Surrogate-model predictions (not first-principles results)

Calculations on Sc4H10CoKIr2O7 (P2/c, monoclinic) with ML-r2SCAN+U+rVV10 shifted to the HSE06 gap yield a lowest photon energy with direct absorption coefficient α_dir ≥ 10 μm⁻¹ of 3.00 eV.
Calculations on K4Ba3Sc2Nb10Zn2O35 (Cmmm, orthorhombic) with ML-r2SCAN shifted to the HSE06 gap yield a lowest photon energy with direct absorption coefficient α_dir ≥ 10 μm⁻¹ of 4.33 eV.
Calculations on HoTlGa2S3O2 (R-3m, rhombohedral) with ML-r2SCAN+rVV10 shifted to the HSE06 gap yield a lowest photon energy with direct absorption coefficient α_dir ≥ 10 μm⁻¹ of 3.94 eV.
Calculations on K2TeCl6 (P21/c) with ML-r2SCAN+rVV10 shifted to the HSE06 gap yield a lowest photon energy with direct absorption coefficient α_dir ≥ 10 μm⁻¹ of 3.73 eV.
With ML-r2SCAN+rVV10 shifted to the HSE06 gap, we obtain for Mg3In2S6 (R3) a lowest photon energy with direct absorption coefficient α_dir ≥ 10 μm⁻¹ of 3.93 eV.
With ML-r2SCAN+rVV10 shifted to the HSE06 gap, we obtain for Rb4Mg3ZnAs4 (R3, rhombohedral) a lowest photon energy with direct absorption coefficient α_dir ≥ 10 μm⁻¹ of 2.57 eV.
With ML-r2SCAN+rVV10 shifted to the HSE06 gap, we obtain for K2Mg2BeTe5 (Cmc2_1, orthorhombic) a lowest photon energy with direct absorption coefficient α_dir ≥ 10 μm⁻¹ of 2.87 eV.
With ML-r2SCAN+rVV10 shifted to the HSE06 gap, we obtain for Cs7RbCu4P4S16 (Fddd, orthorhombic) a lowest photon energy with direct absorption coefficient α_dir ≥ 10 μm⁻¹ of 3.93 eV.
Calculations on Sc18Se2SO36 (P-1, triclinic) with ML-r2SCAN shifted to the HSE06 gap yield a lowest photon energy with direct absorption coefficient α_dir ≥ 10 μm⁻¹ of 5.42 eV.
Calculations on Au2B12H12 (Fm-3, cubic) with ML-r2SCAN shifted to the HSE06 gap yield a lowest photon energy with direct absorption coefficient α_dir ≥ 10 μm⁻¹ of 4.52 eV.
With ML-r2SCAN+rVV10 shifted to the HSE06 gap, we obtain for WO3(N2O4) (Imm2, orthorhombic) a lowest photon energy with direct absorption coefficient α_dir ≥ 10 μm⁻¹ of 3.91 eV.
With ML-r2SCAN shifted to the HSE06 gap, we obtain for Cu2SiO3(O2) (P2/c) a lowest photon energy with direct absorption coefficient α_dir ≥ 10 μm⁻¹ of 2.27 eV.
Calculations on Ca5ZnO6 (C2, monoclinic) with ML-r2SCAN shifted to the HSE06 gap yield a lowest photon energy with direct absorption coefficient α_dir ≥ 10 μm⁻¹ of 5.73 eV.
With ML-r2SCAN shifted to the HSE06 gap, we obtain for NaCoTiO4 (Pna21) a lowest photon energy with direct absorption coefficient α_dir ≥ 10 μm⁻¹ of 3.94 eV.
With ML-r2SCAN+rVV10 shifted to the HSE06 gap, we obtain for Cs3RbAu6S5 (P4/mnc, tetragonal) a lowest photon energy with direct absorption coefficient α_dir ≥ 10 μm⁻¹ of 3.56 eV.
Calculations on pyrochlore Y2Pt2O7 with ML-r2SCAN+U shifted to the HSE06 gap yield a lowest photon energy with direct absorption coefficient α_dir ≥ 10 μm⁻¹ of 4.15 eV.
With ML-r2SCAN+rVV10 shifted to the HSE06 gap, we obtain for MgFCl (P21/m) a lowest photon energy with direct absorption coefficient α_dir ≥ 10 μm⁻¹ of 8.19 eV.
With ML-r2SCAN+rVV10 shifted to the HSE06 gap, we obtain for C13H6MnO5 (P-1, triclinic) a lowest photon energy with direct absorption coefficient α_dir ≥ 10 μm⁻¹ of 3.82 eV.
Calculations on Zr2Ta6O19 (P63/mcm) with ML-r2SCAN shifted to the HSE06 gap yield a lowest photon energy with direct absorption coefficient α_dir ≥ 10 μm⁻¹ of 5.27 eV.
Calculations on LuYInSbO7 (Imma, orthorhombic) with ML-r2SCAN shifted to the HSE06 gap yield a lowest photon energy with direct absorption coefficient α_dir ≥ 10 μm⁻¹ of 5.46 eV.
With ML-r2SCAN+U shifted to the HSE06 gap, we obtain for Ba2CoV2O8(OH) (P2_1/m, monoclinic) a lowest photon energy with direct absorption coefficient α_dir ≥ 10 μm⁻¹ of 4.27 eV.
With ML-r2SCAN+rVV10 shifted to the HSE06 gap, we obtain for KRbGa2Br8 (R-3) a lowest photon energy with direct absorption coefficient α_dir ≥ 10 μm⁻¹ of 5.40 eV.
Calculations on BaRaYSbO6 (C2/m) with ML-r2SCAN shifted to the HSE06 gap yield a lowest photon energy with direct absorption coefficient α_dir ≥ 10 μm⁻¹ of 6.48 eV.
Calculations on Sr4Al6TeO16 (I-43m, cubic) with ML-r2SCAN shifted to the HSE06 gap yield a lowest photon energy with direct absorption coefficient α_dir ≥ 10 μm⁻¹ of 6.79 eV.
Calculations on K2Zn(CO3)2 (P2/m, monoclinic) with ML-r2SCAN+U shifted to the HSE06 gap yield a lowest photon energy with direct absorption coefficient α_dir ≥ 10 μm⁻¹ of 7.55 eV.
With ML-r2SCAN+rVV10 shifted to the HSE06 gap, we obtain for GdHBrCl (P-3m1) a lowest photon energy with direct absorption coefficient α_dir ≥ 10 μm⁻¹ of 5.36 eV.
With ML-r2SCAN+rVV10 shifted to the HSE06 gap, we obtain for K13Na3Hf6Te18Se10 (P-1, triclinic) a lowest photon energy with direct absorption coefficient α_dir ≥ 10 μm⁻¹ of 2.24 eV.
Calculations on Mg4Ca6O12Se (I-43m, cubic) with ML-r2SCAN shifted to the HSE06 gap yield a lowest photon energy with direct absorption coefficient α_dir ≥ 10 μm⁻¹ of 4.92 eV.
With ML-r2SCAN+rVV10 shifted to the HSE06 gap, we obtain for C4H6Br10 (P2_1/c, monoclinic) a lowest photon energy with direct absorption coefficient α_dir ≥ 10 μm⁻¹ of 4.93 eV.
With ML-r2SCAN+rVV10 shifted to the HSE06 gap, we obtain for Cs3Tl2Cl5 (Pnma) a lowest photon energy with direct absorption coefficient α_dir ≥ 10 μm⁻¹ of 4.90 eV.
Calculations on Ac2SiO4(CN2) (P2/c) with ML-r2SCAN shifted to the HSE06 gap yield a lowest photon energy with direct absorption coefficient α_dir ≥ 10 μm⁻¹ of 6.16 eV.
With ML-r2SCAN+rVV10 shifted to the HSE06 gap, we obtain for Cs2KAsCl6 (C2, monoclinic) a lowest photon energy with direct absorption coefficient α_dir ≥ 10 μm⁻¹ of 4.53 eV.